Estimates, from a fitted model

For each compound: ML-estimated highest optical phonon frequency [cm⁻¹]; ML-estimated Debye temperature θ_D [K]; ML-estimated melting temperature [K]; ML-estimated average atomic volume [Å³]
SiPd7Se3: 362, 210, 1217, 16.25
Mn2CaOsN6 (Fm-3m): 1024, 420, 1368, 11.61
IrFe6O12: 707, 520, 1560, 10.28
MnCaGe3I12Br6: 268, 120, 506, 38.9
KB8: 1204, 930, 2073, 10.18
Re4Ho2O11: 773, 410, 1931, 11.97
NaFeH2CO5: 2719, 440, 827, 10.15
Ru0.05Co0.95As3: 331, 410, 1295, 17.19
Na3SmSe3: 208, 230, 1279, 26.3
CoMnTi2O6: 710, 540, 1636, 10.61
cesium hexaiodozirconate: 185, 110, 1014, 43.9
TiNaNO: 815, 510, 1638, 12.75
RbB0.85Al0.15H4: 2383, 240, 720, 13.90
Pr0.2Ba0.8TiO3: 743, 440, 1858, 12.83
hafnium monosulfide: 300, 340, 2474, 17.12
V2Zn2BaO8: 948, 340, 1419, 14.61
KTaGe3Se9: 330, 170, 959, 27.6
CrMnO2: 518, 480, 2028, 10.89
Cr4Na2Ca3F20: 623, 420, 1275, 13.21
Rb2TeBr4: 190, 120, 680, 37.9
BiTlF6: 484, 220, 755, 13.50
CoRhCu3S6: 387, 310, 1173, 16.73
Mn2PHO5: 2327, 450, 1310, 11.15
Cu0.92Co1.87Fe0.2S4 (Fd-3m): 400, 370, 1255, 15.32